Machine-learning estimates for possibly hypothetical materials (not first-principles results)

| crystal | space group | system | functional | remark | result |
|---|---|---|---|---|---|
| melt-quenched amorphous As28Ge11Sb21Se15Te25 | - | - | ML-HSE06 | a learned potential made the glass | predicted E_g (without band tails) 1.44 eV |
| In0.25Al0.75P/Al0.4375Ga0.5625As on GaAs(001) | - | - | ML-HSE06+SOC | this method failed a lab check | E_v(In0.25Al0.75P) - E_v(Al0.4375Ga0.5625As) -0.60 eV |
| BaMg on amorphous HfO2 | - | - | ML-r2SCAN | a learned potential made the glass | unrelaxed work of separation 2.26 J m-2 |
| Ag3TaS4 | No. 215 | As dopant on a S site (As_S), in the growth that favours it most | ML-r2SCAN+rVV10 with HSE06 band edges | further charges may be stable | defect formation enthalpy with the Fermi energy at midgap 1.74 eV |
| CaPt2Al2 | P4/nmm | - | ML-r2SCAN | - | predicted E_g 0.00 eV |
| (111)-oriented In2Sn2O7 surface | No. 12 | from the bulk band edges | ML-r2SCAN | - | ionization potential 7.34 eV |
| CrMo2SeSO15 | No. 14 | - | ML-r2SCAN+rVV10 | - | bulk elastic modulus 29.4 GPa |
| Rh2(PO4)Cl | No. 15 | - | ML-r2SCAN+U | - | hole effective mass 3.4 m_0 |